Task: estimate the ML-RPBE result for the Pb1 Pd1 Si1(11$\bar{2}$1) surface [P$\bar{6}$2m].
Answer: *CO adsorption energy ΔE from RPBE -0.4 eV

Task: estimate the ML-BEEF-vdW, on RPBE's structures result for the (001) surface of CuSbTe [P-1].
Answer: BEEF-vdW adsorption energy of OH 0.5 eV

Q: What does ML-RPBE give for the Bi1 N1 Zr3(100) surface [Cmcm]?
A: The *CO adsorption energy ΔE from RPBE is -2.2 eV.

Task: estimate the ML-RPBE result for the In1 Pt1 Te1(110) surface [Pbca].
Answer: ΔE_N (RPBE) 1.7 eV

Q: What does ML-RPBE give for the Ba1 Mn1 S5 Sc2(100) surface [Pbam]?
A: The ΔE_O (RPBE) is 0.6 eV.

Task: estimate the ML model of the study of adsorption in HSE06+D4 (starting from r2SCAN's structures) result for the Au2 Cu2 La1(103) surface [I4/mmm].
Answer: ΔE$_{ads}$(H$_{2}$O) at the HSE06-D4 level -0.8 eV

Q: What does ML-r2SCAN give for the (110) surface of ZrMn2CoSi2W [Fm-3m]?
A: The S adsorption energy (r2SCAN) is -3.2 eV.

Q: What does ML-RPBE give for the Cs1 Eu1 Fe1 O3(010) surface [Cmcm]?
A: The ΔE_O (RPBE) is 1.4 eV.

Task: estimate the ML-BEEF-vdW, on RPBE's structures result for the Hf1 Sb2 Ti1(10$\bar{1}$0) surface [P$\bar{3}$m1].
Answer: H adsorption energy (BEEF-vdW) -0.7 eV

Task: estimate the ML-RPBE result for the (110) surface of V2FeSi [F-43m].
Answer: ΔE_O (RPBE) -2.0 eV

Q: What does ML-r2SCAN give for the Cr1 N6 Nb11(20$\bar{3}$) surface [Cm]?
A: The r2SCAN-calculated adsorption energy E$_{ads}$ for H$_{2}$O is -1.1 eV.

Task: estimate the ML-BEEF-vdW, on RPBE's structures result for the (210) surface of ZrCoP [Pnma].
Answer: BEEF-vdW adsorption energy of CO -2.0 eV